# Output of a DFT surrogate

When Nb2RhAu5 intermetallic (space group Pbam) is calculated with ML-r²SCAN, the resistivity–mean free path product along the best axis is 15.0 ×10⁻¹⁶ Ω m².
We ran ML-r²SCAN on YFeSi4 (space group P21/m) and found that its resistivity–mean free path product along the best axis is 23.4 ×10⁻¹⁶ Ω m².